Learned estimates of DFT results for real and hypothetical materials (not first-principles results)

ML-r²SCAN+rVV10 with HSE06 band edges predicts that Al (001)/GeO₂ (0001) (quartz type) has an electron barrier of 0.34 eV.